| formula | symmetry | theory | remark | result |
|---|---|---|---|---|
| amorphous In-Zn-Zr-Ga-O (cation ratio In:Zn:Zr:Ga = 47:24:18:11) | - | ML-r2SCAN+rVV10 | a learned potential made the glass | formation energy per atom -2.14 eV per atom |
| Ba2Pt10H | Cmm2 | ML-r²SCAN | - | predicted band gap 0.00 eV |
| amorphous Ge29Se53S18 | - | ML-r2SCAN+rVV10 | a learned potential made the glass | gravimetric density 3.73 g/cm3 |
| ZnTe0.9375S0.0625/Al0.0625Ga0.9375As0.0625Sb0.9375 heterojunction grown on InP(001) | - | ML-HSE06 + SOC | this method failed a lab check | CBO (Al0.0625Ga0.9375As0.0625Sb0.9375 relative to ZnS0.0625Te0.9375) -0.44 eV |